# A fitted model's guesses for possibly hypothetical materials

ML-r²SCAN+rVV10 with HSE06 band edges gives CuPd(110)/rock salt-structured LiCl(001) an n-type Schottky barrier height of 4.1 eV.
ML-r²SCAN+rVV10 gives tetragonal Ga4Li9K3P8 [I4mm, No. 107] an electron effective mass m* of 0.5 m_0.
ML-r²SCAN+rVV10 predicts that As22Ge35Sb43 glass (remark: a learned potential made the glass) has a density ρ of 5.7 g/cc.
ML-B3LYP predicts that monoclinic Li7Ge2B3Se12 [Cm, No. 8] has an estimated bandgap energy of 3.0 eV.